Estimated by a model fitted to DFT

beta-Ga2O3 (space group C2/m), Br_O-N_O complex; surrogate HSE06; pair binding energy at total charge 0: 0.6 eV
ferroelectric orthorhombic HfO2, single P atom replacing Hf as a nearest neighbour of a single Mo atom replacing Hf; ML-predicted HSE06; binding energy in the neutral charge state: 0.38 eV
rhombohedral perovskite LaAlO3, In-on-La substitution as a nearest neighbour of one Ca atom in place of a host La atom; ML-predicted HSE06; complex binding energy for total charge -1: 0.02 eV
monoclinic ZrO2, substitutional Re on the Zr site and one Re atom in place of a host Zr atom on neighbouring sites; ML-estimated HSE06; binding energy (positive if they attract) (Re_Zr(-1) + Re_Zr(-1) → Re_Zr–Re_Zr(-2)): 0.7 eV
2H-WSe2, As at a site normally held by Se with Ge on the W sublattice as its nearest neighbour; surrogate HSE06; energy lowering upon pairing, As_Se(-1) + Ge_W(-2) → As_Se–Ge_W(-3): -1.03 eV
ZrSiO4 (space group I41/amd), K interstitial in the first coordination shell of As substituting for Si; ML-predicted HSE06; binding energy of the neutral pair: 3.11 eV
tetragonal SrTiO3, substitutional C on the Sr sublattice next to a Cu atom occupying a Sr site; ML-estimated HSE06; complex binding energy for total charge +2: 0.49 eV
zincite (ZnO), single Te atom replacing O and a vacancy left by a missing Zn atom side by side; ML-predicted HSE06; binding energy (Fermi level at the conduction band's bottom): 1.59 eV